At the ML-DFT-HSE06 level, Sm12SiO20 (space group I23) shows an ion-clamped dielectric constant of 3.84.
At the ML-DFT-r2SCAN level, Y3LaNa12S12 (space group #148) shows an ion-clamped dielectric constant of 4.07.
According to ML-r2SCAN and r2SCAN+rVV10, CsInTe2 (space group I4/mcm) has an ion-clamped dielectric constant of 6.12.
At the ML-r2SCAN+U and HSE06 level, double perovskite MnNiHo2O6 shows an ion-clamped dielectric constant of 5.30.
According to ML-DFT-r2SCAN, InZnMgAgTe4 (space group #1) has a high-frequency dielectric constant ε_∞ (r2SCAN) of 7.54.
At the ML-DFT-HSE06 level, SrCa(CO3)2 (space group Pmc21) shows an ion-clamped dielectric constant of 2.60.
According to ML-DFT-r2SCAN, PbCaSe3 (space group #62) has a high-frequency dielectric constant ε_∞ (r2SCAN) of 13.0.
According to ML-r2SCANh, CaPaNbPbO7 (space group Cmce) has an ion-clamped dielectric constant of 4.84.